# Predictions of a model fitted to DFT (not first-principles results)

P63/mmc Re(0001) on P-62m NaO(10-10) was studied in ML-r2SCAN+rVV10 with HSE06 band edges (remark: this method failed a lab check), where its n-type barrier height equals 1.46 eV. P42/mnm IrO2(100)/P42/mnm TiO2(110), lattice match 2 was studied in ML-r2SCAN+rVV10 with HSE06 band edges (remark: this method failed a lab check), where its n-type barrier height equals 1.01 eV. Within ML-r2SCAN+rVV10 with HSE06 band edges, Pm-3m TbHg(100) on Pm-3m Ca3PN(110) (remark: this method failed a lab check; 4f levels left out) is found to have an n-type barrier height of 0.66 eV. Pnma NiGe(101) on Pmc21 AlInN2(010) [wurtzite (10-10)] was studied in ML-r2SCAN+rVV10 with HSE06 band edges (remark: this method failed a lab check), where its n-type barrier height equals 0.68 eV. Fm-3m Au(110)/P63mc GaN(10-10) was studied in ML-r2SCAN+rVV10 with HSE06 band edges (remark: this method failed a lab check), where its n-type barrier height equals 1.50 eV. Within ML-r2SCAN+rVV10 with HSE06 band edges, Im-3m Nb(100) on Ibam Ba2ZnBi2(011) (remark: this method failed a lab check) is found to have an n-type barrier height of 0.19 eV. Cmcm BaPd(010)/R-3c GaF3(0001) was studied in ML-r2SCAN+rVV10 with HSE06 band edges (remark: this method failed a lab check), where its n-type barrier height equals 0.58 eV. Within ML-r2SCAN+rVV10 with HSE06 band edges, P4/mmm NbIr(100)/Fm-3m NiO(100) (remark: this method failed a lab check) is found to have an n-type barrier height of 2.39 eV. I4/mcm Pt3Ge(101) on P6322 CaTa4O11(10-12) was studied in ML-r2SCAN+rVV10 with HSE06 band edges (remark: this method failed a lab check), where its n-type barrier height equals 2.05 eV. Within ML-r2SCAN+rVV10 with HSE06 band edges, P63/m Ti3Se4(10-10)/P63mc CdBr2(0001) [4H polytype] (remark: this method failed a lab check) is found to have an n-type barrier height of 0.06 eV. R32 Ni3Se2(10-11) on I-42m Ag2ZnSnS4(001) was studied in ML-r2SCAN+rVV10 with HSE06 band edges (remark: this method failed a lab check), where its n-type barrier height equals 0.48 eV. Pnma Co2Si(001)/I-4 ZnAl2Te4(100) was studied in ML-r2SCAN+rVV10 with HSE06 band edges (remark: this method failed a lab check), where its n-type barrier height equals 1.61 eV. Within ML-r2SCAN+rVV10 with HSE06 band edges, Pm-3m SrTl(110) on Fm-3m Na2Te(111) (remark: this method failed a lab check) is found to have an n-type barrier height of 0.41 eV. P63/mmc NbSe2(0001)/Fm-3m BaS(100) was studied in ML-r2SCAN+rVV10 with HSE06 band edges (remark: this method failed a lab check), where its n-type barrier height equals 2.58 eV. Within ML-r2SCAN+rVV10 with HSE06 band edges, Cmc21 WP2(111) on P-3m1 Ge2Sb2Te5(0001) (remark: this method failed a lab check) is found to have an n-type barrier height of 0.09 eV. Fddd TiGe2(111)/P2/c YTaO4(001) was studied in ML-r2SCAN+rVV10 with HSE06 band edges (remark: this method failed a lab check), where its n-type barrier height equals 1.22 eV. P-62m Pt2Ge(10-10)/I-42d CuAlTe2(110) was studied in ML-r2SCAN+rVV10 with HSE06 band edges (remark: this method failed a lab check), where its n-type barrier height equals 1.47 eV. P213 PtAl(111)/R-3m YOF(0001) was studied in ML-r2SCAN+rVV10 with HSE06 band edges (remark: this method failed a lab check), where its n-type barrier height equals 2.72 eV. Im-3m Nb(110)/Pm-3m BaSnO3(110), lattice match 3 was studied in ML-r2SCAN+rVV10 with HSE06 band edges (remark: this method failed a lab check), where its n-type barrier height equals -0.74 eV. Within ML-r2SCAN+rVV10 with HSE06 band edges, Fm-3m Rh(111)/F-43m AlP(110) (remark: this method failed a lab check) is found to have an n-type barrier height of 0.68 eV. Within ML-r2SCAN+rVV10 with HSE06 band edges, Fm-3m LaS(100) on Pm-3m CsPbF3(100) (remark: this method failed a lab check) is found to have an n-type barrier height of -0.09 eV. I41/amd YSi2(101)/Fd-3m Ge(110) was studied in ML-r2SCAN+rVV10 with HSE06 band edges (remark: this method failed a lab check), where its n-type barrier height equals 0.68 eV. Within ML-r2SCAN+rVV10 with HSE06 band edges, P63/mmc Co(0001)/I4/mmm Ba2ZrS4(001) (remark: this method failed a lab check) is found to have an n-type barrier height of -0.82 eV. Within ML-r2SCAN+rVV10 with HSE06 band edges, Pm-3m ScPt(110)/Cmcm AgCuS(010) (remark: this method failed a lab check) is found to have an n-type barrier height of 0.38 eV.